Values estimated by a neural network

Within ML-r2SCAN, SrHfRh2 (space group P4/mmm) is found to have a bulk modulus of 101 GPa.

Within ML-r2SCAN, SnTa3Mo4 (space group Immm) is found to have a bulk modulus of 228 GPa.

Within ML-r2SCAN, Ba7Ag2Au2 (space group Imm2) is found to have a bulk modulus of 18 GPa.

CrBe2 (space group P63/mmc) was studied in ML-r2SCAN, where its bulk modulus equals 139 GPa.

Within ML-r2SCAN, Sc3Al2V3In2Mo2 (space group Pmn2_1) is found to have a bulk modulus of 105 GPa.

Mg3Rh4Si (space group R-3m) was studied in ML-r2SCAN, where its bulk modulus equals 159 GPa.

Zn2MnS3 (space group Cc) was studied in ML-r2SCAN, where its bulk modulus equals 72 GPa.

Ti4V2IrPd (space group Fm-3m) was studied in ML-r2SCAN, where its bulk modulus equals 167 GPa.

C32H30Cu2N6O6 (space group P-1) was studied in ML-r2SCAN+rVV10, where its bulk modulus equals 13 GPa.

Within ML-r2SCAN+rVV10, Ba5TeS4 (space group P63/mmc) is found to have a bulk modulus of 41 GPa.

Within ML-r2SCAN, SnTaTe2 (space group P6_3/mmc) is found to have a bulk modulus of 53 GPa.

Within ML-r2SCAN, Zr2Pt9Ge (space group P-6m2) is found to have a bulk modulus of 234 GPa.

Within ML-r2SCAN, Tb2Ni2Mg (space group P4/mbm) is found to have a bulk modulus of 76 GPa.

Within ML-r2SCAN, ZrAuZnIn (space group Pmmm) is found to have a bulk modulus of 116 GPa.

Ba2CrO4Br (space group Pbcm) was studied in ML-r2SCAN+U, where its bulk modulus equals 51 GPa.

Within ML-r2SCAN, NaYbSiS4 (space group Pnma) is found to have a bulk modulus of 35 GPa.